Values estimated by a neural network for possibly hypothetical materials.

Formula; Symmetry; Case; Method; Remark; Result
Fe3AlGe(01-12) surface; R-3m; -; an ML model of the study of adsorption in HSE06 (starting from r2SCAN's structures); -; HSE06 adsorption energy of N -0.60 eV
Nb3Pt/SiGe(001) Schottky junction; -; -; ML-r2SCAN; -; specific interfacial energy 0.50 J/m^2
RuPt5Hg2; I4/mmm; -; ML-r2SCAN; -; shear modulus G 47.8 GPa
Ag2AuGe5P6; I-42m; -; ML-r2SCAN and r2SCAN+rVV10; -; static k value 17.3
junction between ScAlO3 and CaTiO3 on KNbO3(001); -; -; an ML model of a dielectric-dependent hybrid + SOC; this method failed a lab check; conduction band offset of CaTiO3 with respect to ScAlO3 -2.25 eV
CuCo2Se3; P2/m; -; ML-r2SCAN+rVV10; -; shear modulus G 34.3 GPa
RhBS3(10-12) surface; P6322; -; ML-r2SCAN; -; surface energy σ 0.64 J/m^2
Gd2V2O2Se3; R-3m; -; ML-PBEsol+U; -; high-frequency dielectric constant ε∞ 8.4
monolayer InSe contacted by HfN(100); -; -; ML-r2SCAN+rVV10 with HSE06 band edges; this method failed a lab check; electron barrier height 0.43 eV
monolayer MoSSe (S side down) contacted by TiN(110); -; -; ML-r2SCAN+rVV10 with HSE06 band edges; this method failed a lab check; electron barrier height 0.31 eV
LiCuAlF6; Imm2; -; ML-r2SCAN; -; electron effective mass m* 18.0 m₀
amorphous Si-Al-Sr-Ti-O (cation ratio Si:Al:Sr:Ti = 51:25:15:9); -; -; ML-r2SCAN; a learned potential made the glass; static relative permittivity 6.94
Hf21AlSi4; P-6m2; -; ML-r2SCAN, quasi-harmonic to first order; -; r²SCAN orientation-averaged coefficient of linear thermal expansion at 300 K 7.4 ×10⁻⁶ K⁻¹
Ti5BSi3; P63/mcm; (10-10) surface; ML-r2SCAN; -; surface energy σ 2.10 J/m^2
amorphous germanium-antimony-tellurium (56 at.% Ge, 19 at.% Sb and 25 at.% Te); -; -; ML-r2SCAN with HSE06's shift; "a learned potential made the glass; this method failed a lab check"; predicted optical band gap (Tauc) 0.29 eV
monolayer GeSe contacted by TiTe2; -; -; ML-r2SCAN+rVV10 with HSE06 band edges; this method failed a lab check; electron barrier height 1.62 eV